ML estimates:

hexagonal Ir3 Si2 Y1 (P6/mmm) by ML-r2SCAN => resistivity × MFP along the best axis 6.40 ×10⁻¹⁶ Ω m²
La4Al6GaRh (Cmmm) by ML-r2SCAN => mean imaginary dielectric constant ε₂ due to interband transitions at wavelengths of 800 to 2500 nm 37.0
triclinic Fe4 O16 P4 Zn1 (P-1) by ML-r2SCAN+U => D$_{calc}$ 3.63 g/cm³
rhombohedral Ir7 Pt14 Si3 (R3) by ML-r2SCAN => wavelength of the dip in reflectivity 494 nm